At the ML-r2SCAN+rVV10 level, Li₃Tl₅Br₈ in P1̄ shows a vib. free energy (50 K) of 15.8 meV/atom.